Provenance: each value below was estimated by a machine-learned model emulating the named method, and none was calculated or measured. Some random noise has been added.

For one B atom in an interstitial position placed at the a-Ta0.9Nb0.1O2.5-on-Si(100) interface (remark: an idealized interface; a learned potential made the glass), the surrogate r2SCAN segregation energy (minimum dopant energy over interface sites minus its energy within the semiconductor) is about -3.0 eV.
With surrogate r2SCAN, the segregation energy (dopant energy at the best interface site minus that inside the semiconductor) for In on a host lattice site at the interface between Pb (fcc) and Si(111) (remark: an idealized interface) is about -0.7 eV.
Turning to Ge on a host lattice site at the plane of contact between K and Si(111) (remark: an idealized interface), the surrogate r2SCAN segregation energy (energy change on moving the dopant from inside the semiconductor to its most stable interface site) amounts to -0.2 eV.
Method: surrogate r2SCAN; property: dopant segregation energy; structure: Bi occupying one Si site at an interface site in the a-La0.6Sc0.4O1.5/SiGe(100) stack (remark: an idealized interface; a learned potential made the glass); value: -0.4 eV.
The surrogate r2SCAN number for the segregation energy (energy change on moving the dopant from inside the semiconductor to its most stable interface site) of BaGe6 on Si(110) with the Ge-on-Si substitution at the interface (remark: an idealized interface) is about -0.3 eV.
The surrogate r2SCAN prediction for the segregation energy (dopant energy at the best interface site minus that inside the semiconductor) of a substitutional In atom at the VN (rock salt)/Si(111) interface (remark: an idealized interface) is -0.6 eV.
System: the Ni3Ge/Ge(110) interface with Sn substituting for Ge (remark: an idealized interface); functional: surrogate r2SCAN; segregation energy (final minus initial energy as the dopant leaves the semiconductor interior for the best interface site): -0.5 eV.
Using surrogate HSE06, we find that the pairing energy (neutral defects, positive = bound) for a complex of a substitutional vanadium impurity at the Ge site and F at an interstitial site in zinc-blende SiGe (F$\bar{4}$3m, cubic, ordered alloy) is 1.8 eV.
Modelling P at a site normally held by Te as a nearest neighbour of a single F adatom in 1L-MoTe2 with surrogate HSE06, one finds that the neutral-state binding energy is about 2.61 eV.
With surrogate r2SCAN, the segregation energy (minimum dopant energy over interface sites minus its energy within the semiconductor) for an interface between a-Al2O3 and Si(100) containing an interstitial Na atom (remark: an idealized interface; a learned potential made the glass) is about -3.1 eV.
Surrogate r2SCAN | a single Cr interstitial at the buried interface of VN-covered Si(100) (remark: an idealized interface) | best-site segregation energy (interface minus semiconductor interior) | -1.7 eV
For an interstitial S atom at an interface site in the Pt7Cu/Si(110) stack (remark: an idealized interface), the segregation energy per dopant atom at the surrogate r2SCAN level of theory is -2.3 eV.
